Estimated by a model fitted to DFT

formula, space group, system, functional, result
corundum (Al2O3), -, interstitial K next to interstitial O, ML-predicted HSE06, binding energy (positive if they attract) (between neutral defects) 4.43 eV
monoclinic ZrO2, -, Zn on the Zr site beside Ta substituting for Zr, ML-predicted HSE06, pair binding energy at total charge +1 0.21 eV
monoclinic HfO2, P21/c, substitutional Re on the Hf site and Li at an interstitial site on neighbouring sites, ML-estimated HSE06, neutral binding energy 1.15 eV
zincite (ZnO), -, C_O-H_i pair, estimated HSE06, stabilization energy of the pair in C_O(-1) + H_i(+1) → C_O–H_i(0) 1.47 eV
wurtzite AlN, -, nearest-neighbor pair of P replacing a N atom and Cd in place of one Al atom, ML-HSE06, binding energy (positive if they attract) (Cd_Al(0) + P_N(+1) → Cd_Al–P_N(+1)) 1.55 eV
α-quartz SiO2, P3221, Cu interstitial next to Ca occupying one Si site, ML-estimated HSE06, charge-neutral pair binding energy 6.89 eV
4H-SiC, P63mc, Al on Si's site next to F on C's site, ML-HSE06, binding energy for all-neutral constituents 4.09 eV
zinc-blende InP, F-43m, W substituting for In and a single In vacancy side by side, ML-predicted HSE06, charge-conserving binding energy for W_In(+2) + v_In(-1) → W_In–v_In(+1) 1.7 eV
tetragonal SrTiO3, -, complex of Hf in place of one Sr atom and W substituting for Ti, ML-HSE06, energy released by the reaction Hf_Sr(0) + W_Ti(0) → Hf_Sr–W_Ti(0) 0.01 eV
zinc-blende GaAs, F-43m, single F interstitial with a single Si atom replacing As as its nearest neighbour, ML-estimated HSE06, "complex binding energy, Si_As(-1) + F_i(-1) → Si_As–F_i(-2) -0.26 eV"
cubic BAs, F-43m, Ti_B-K_i pair, ML-predicted HSE06, binding energy (positive if they attract) (Ti_B(0) + K_i(+1) → Ti_B–K_i(+1)) 0.36 eV
"SiGe, ordered as zinc blende (the real alloy is random)", -, P_Si-Li_i complex, estimated HSE06, charge-neutral pair binding energy 0.15 eV
wurtzite GaN, P63mc, K atom at an interstitial site beside substitutional Li on the Ga sublattice, ML-HSE06, binding energy (positive if they attract) (Li_Ga(-2) + K_i(+1) → Li_Ga–K_i(-1)) 1.71 eV
InGaZnO4, P2/m, "one Li atom in place of a host Ga atom immediately neighbouring the Y_In substitutional defect, an ordered alloy", ML-estimated HSE06, binding energy evaluated at mid-gap 0.07 eV
alpha-Ge, -, nearest-neighbour pair of one Cr atom in an interstitial position and one Sn atom in place of a host Ge atom, ML-HSE06, binding energy of the neutral pair 0.05 eV
monoclinic Ga2O3, -, La on Ga's site next to Sn on Ga's site, estimated HSE06, neutral-state association energy -0.02 eV